Crystal  Symmetry  Case  Method  Result
SrHf3TiBPdN3  P-1  -  ML-DFT-r2SCAN  formation energy -1.37 eV per atom
La2HfIr4Ge3  P-4m2  neutral La vacancy, La-rich  ML-DFT-r2SCAN  ΔEf 4.26 eV